Neural-network predictions for known or invented materials (not simulated directly)

[ML-r2SCAN meta-GGA] CuLaBa2O6 in C2/m, no. 12: effective mass of holes = 3.2 mₑ
[ML-r2SCAN+rVV10] Pm-3m TmAu(100) on Pca21 HfO2(100) (remark: this method failed a lab check): ideal work of separation = 2.7 J/m^2
[ML-r2SCAN with HSE06 band edges] SnZnAs2 in I-42d, no. 122, Cr_Zn, growth conditions giving the lowest defect formation energy (remark: further charges may be stable): formation energy for E_F in the middle of the band gap = 1.0 eV
[ML-r2SCAN meta-GGA] crystalline TaTi on top of a-Al2O3 (remark: a learned potential made the glass): rigid work of separation = 3.9 J/m^2